Surrogate-model predictions

compound; space group; system; method; result
La2O3; P-3m1; Te_O-V_O pair in the +2 charge state, hexagonal; ML-r2SCAN; long-range migration barrier 2.15 eV
W; Im-3m; vacancy-mediated Br diffusion, bcc, on W's site, paired with a vacancy of W; estimated r2SCAN; diffusion barrier 1.89 eV
Y3Al5O12; -; +1 state of interstitial I atoms, garnet; ML-r2SCAN; long-range migration barrier 1.04 eV
ZnSe; F-43m; chromium migration by the interstitial mechanism, zinc-blende, charge +3; ML-estimated r2SCAN; long-range migration barrier 1.18 eV
GeO2; P42/mnm; Br_O with a neighbouring V_O, q = +1, rutile; ML-HSE06; kinetic barrier to long-range diffusion 3.81 eV
HfO2; P21/c; vacancy-mediated Cu_Hf (V_Hf partner) in the -6 charge state, monoclinic; surrogate HSE06; migration barrier 2.45 eV
GaAs; F-43m; vanadium migration by the interstitial mechanism, zinc-blende, charge +1; ML-estimated r²SCAN; migration barrier 0.95 eV
Si2N2O; -; interstitial W atoms in the 0 charge state, orthorhombic; ML-predicted r2SCAN; rate-limiting migration barrier 1.05 eV